Estimates, from a fitted model

# ML-estimated volume per atom [Å³]; ML-estimated bulk modulus [GPa]; ML-estimated formation enthalpy [eV/atom]
Ga1 H5 K2 is 16.18 14 -0.24
Ba2 In1 O5 Sm1 is 17.55 100 -2.91
Dy1 In1 Pt2 is 19.80 130 -0.93
CeAu3B2 [P6/mmm] is 15.91 130 -0.38
Bi2 K4 Mg1 [C222₁] is 41.9 15 -0.49
Ti3Si0.3Ge0.7C2 is 12.18 180 -0.90
Ir4 Tm5 is 20.4 130 -0.86
Ca5 Cd2 O2 Sb4 is 23.8 54 -1.44
Cr₂.₅Ba₀.₅Se₄ is 21.1 61 -0.93
Fe2GeSe4 is 21.4 41 -0.38
NbZn is 16.04 150 -0.16
Bi₀.₄Fe₀.₆PO₄ is 12.47 78 -2.13
Ga2 S5 Zn2 is 20.0 59 -0.93
Ce0.25La0.75 is 36.6 25 -0.04
Br6 Hg6 P4 Re1 is 26.6 25 -0.39
Al3Cs4O2F8 [C2/m] is 17.83 40 -3.39